Machine-learning estimates, not calculations

When the nearest-neighbour pair of one Cu atom in an interstitial position and O substituting for Zr in monoclinic ZrO2 (P21/c) is calculated with estimated HSE06 (remark: shallow levels aren't counted), the (+2/+1) level measured from the valence band maximum is 2.25 eV.